Surrogate-model predictions

{"compound": "GaN", "system": "Fe_Ga-Lu_Ga pair", "method": "estimated HSE", "binding energy (Fermi energy at mid-gap, positive = bound) [eV]": 0.06}
{"compound": "HfO2", "space_group": "Pca2_1", "system": "Cd_Hf-v_Hf pair", "method": "ML-predicted HSE", "binding energy ((Cd_Hf-v_Hf)^{4-} formed from Cd_Hf^{2-} + v_Hf^{2-}, positive = bound) [eV]": -0.19}